Task: estimate the ML-DFT-r2SCAN result for monoclinic BaAgMgF6 (C2/m, monoclinic).
Answer: hole mass 14 m_e

Task: estimate the ML-r2SCAN with HSE06 band edges result for a platinum-for-copper substitution in hexagonal Dy3CuGeSe7 (P6_3, hexagonal) (remark: further charges may be stable; 4f levels left out).
Answer: transition level above valence band (+1/0) 1.2 eV

Q: What does ML-DFT-r2SCAN give for monoclinic Y3Zr12Ti12N14 (C2/m, monoclinic)?
A: The phonon-limited resistivity at 300 K is 69 μΩ cm.

Task: estimate the ML-r2SCAN with HSE06's shift result for a-HfLaYON (19.3 at.% Hf, 15.2 at.% La, 6.6 at.% Y, 34.2 at.% O and 24.7 at.% N) (remark: a learned potential made the glass; this method failed a lab check).
Answer: predicted Tauc gap 3.2 eV

Task: estimate the ML-DFT-r2SCAN result for orthorhombic MgWO4·H2O (Pnma, orthorhombic).
Answer: shear modulus 24 GPa

Task: estimate the ML-DFT-r2SCAN result for tetragonal Ca2Ru3RhSi4 (P-4m2, tetragonal).
Answer: predicted band gap 0.0 eV

Task: estimate the ML-DFT-r2SCAN result for amorphous aluminum zinc gallium oxide (Al0.42Zn0.31Ga0.27O1.345) (remark: a learned potential made the glass).
Answer: static dielectric constant 10

Q: What does ML-r2SCAN+rVV10 with HSE06 band edges give for the MgAs4(100) [P4_12_12]/InSe(0001) [P-6m2] interface?
A: The valence offset (film less substrate) is 0.8 eV.